Estimates, from a fitted model

For each compound: ML-estimated formation enthalpy [eV/atom]; ML-estimated atomic volume [Å³]; ML-estimated Debye temperature θ_D [K]; ML-estimated indentation hardness [GPa]
Ag4F7Ho: -2.16 14.7 195 1.53
GaMo2: -0.12 15.1 446 6.3
GdLi2SiF9: -3.73 11.9 381 3.21
CoMo2Si2 [No. 71]: -0.48 13.2 527 14.2
Sn3P4: -0.15 22 287 2.91
LuCu: -0.24 19.5 250 2.25
CsNaO [P4/nmm]: -1.34 22 200 1.44
Ge3Rh: -0.25 16.8 347 5.7
Ge2CN4: -0.03 14.2 404 7.4
Mo2TaN16Cl4: 0.06 18.0 209 1.83
CsC: -0.02 34 123 1.12
Pr2Bi3PO10: -2.40 15.0 298 4.42
Ni3Ti5 [No. 123]: -0.31 14.6 369 6.5
Mg0.91Cu0.09O: -2.89 9.4 829 11.0
PbO4: -0.45 14.1 248 2.95
TeCl2 [No. 62]: -0.51 30 151 0.87
K2O3: -1.09 17.9 283 1.44
LaO: -3.13 17.1 357 5.0
La2MnO5 [I4/m]: -3.16 14.1 392 7.5
YP3: -0.89 19.4 385 6.5
AuRuCo2: 0.15 13.3 320 2.35
I3Tl [No. 63]: -0.35 41 92.6 0.405
PtCo2Si [Fm-3m]: -0.41 12.0 327 6.4
Pr2B2O2: -2.27 14.4 424 11.9